Surrogate-model predictions

When hexagonal AlB2(10-11) covered by orthorhombic Ru5Si3(010) is calculated with ML-estimated r2SCAN+rVV10, the work of separation is 3.52 J/m².
When fcc Ni(111) covered by cubic YPt3(110) is calculated with ML-estimated r2SCAN+rVV10, the work of separation is 3.94 J/m².